Cl3F8 in P21/c, Cl and F on each other's sites, charge: 0; ML-r²SCAN+rVV10; close anti-site pair energy 1.06 eV
Zr2BiSbSe2S5 in No. 19, bismuth–antimony anti-site defect pair, charge: 0; ML-DFT (r2SCAN); close anti-site pair energy -0.07 eV